AsPTe3 (space group Ima2) was studied in ML-r²SCAN+rVV10 and r²SCAN, where its polaron binding energy E_pol (electron) equals 3 meV.